Predictions of a model fitted to DFT (not calculations):

Fm-3m BaF2(111) on C2/c BiVO4(11-1) was studied in ML-r2SCAN+rVV10 with HSE06 band edges, where its valence offset (film less substrate) equals -2.74 eV.